Neural-network predictions for possibly hypothetical materials.

| Crystal | Space group | Case | Method | Remark | Result |
|---|---|---|---|---|---|
| LaPd$_{2}$Zn$_{2}$ intermetallic | I4/mmm | (001)-oriented surface | ML-RPBE | - | adsorption energy of O by RPBE -1.61 eV |
| amorphous 63.7HfO$_{2}$–9.9Sc$_{2}$O$_{3}$–17.6ZrO$_{2}$–8.8TiO$_{2}$ (mol%) | - | - | ML-r2SCAN+rVV10 | a learned potential made the glass | formation energy -3.71 eV/atom |